Machine-learning estimates for real and hypothetical materials

hexagonal Al$_{2}$CsCuIn$_{12}$ [P-62m]
functional: ML-r²SCAN+rVV10
formation enthalpy: -0.01 eV/atom

orthorhombic Ga$_{6}$Mn [Cmcm]
functional: ML-r2SCAN
plasma energy: 3.52 eV

UAu4 [I4/m], (121) surface
functional: an ML model of the study of adsorption in HSE06+D4 (starting from r²SCAN's structures)
oxygen adsorption energy E$_{ads}$ at the HSE06-D4 level: -1.16 eV

amorphous 47.5Ta$_{2}$O$_{5}$-19.2Nb$_{2}$O$_{5}$-33.3TiO$_{2}$ (mol%)
functional: ML-r²SCAN with HSE06's shift
remark: a learned potential made the glass; this method failed a lab check
predicted optical band gap E$_{g}$ from the Tauc plot: 4.30 eV

Pnma Cs2S(001) on Pm-3m Ca3PN(110)
functional: ML-r²SCAN+rVV10
remark: this method failed a lab check
work of separation per unit area: 0.67 J/m2

a-Sb$_{51}$Se$_{43}$Te$_{6}$
functional: ML-r²SCAN+rVV10
remark: a learned potential made the glass
energy of formation: -0.10 eV/atom

amorphous As60Y40 oxynitride with 40% N
functional: an ML model of a learned potential
ρ$_{mass}$: 4.74 g/cm3

Zn3ZrS5 [Pmma], neutral S vacancy, S-rich
functional: ML-r2SCAN
energy of formation: 2.78 eV

(010) monoclinic Ag$_{4}$Rb$_{2}$Se$_{6}$Si$_{3}$Te$_{3}$ surface [Cm]
functional: ML-r²SCAN+rVV10
E$_{surf}$: 0.39 J/m2

monolayer GaS on Zn(10-10)
functional: ML-r²SCAN+rVV10 with HSE06 band edges
remark: this method failed a lab check
E$_{c}$ − E$_{F}$ at the interface: 0.74 eV

tetragonal BiCo$_{2}$SnTiV [P-4m2]
functional: ML-r2SCAN
average lattice thermal conductivity κ$_{L}$ at 300 K without isotope scattering (Boltzmann transport equation, r2SCAN): 13.3 W m-1 K-1

Pm-3m ScPd3(111) on Cmcm Ca2Nb2O7(010)
functional: ML-r²SCAN+rVV10 with HSE06 band edges
remark: this method failed a lab check
E$_{c}$ − E$_{F}$ at the interface: 0.00 eV